ML estimates for real and hypothetical materials (not calculations):

Calculations on Sc10Al3Sb3 [P-62m] with ML-r²SCAN yield a mean sound velocity v_m of 4.06 km/s.

Calculations on Er3Cr7FeGe7N [F-43m] with ML-r²SCAN yield a mean sound velocity v_m of 3.28 km/s.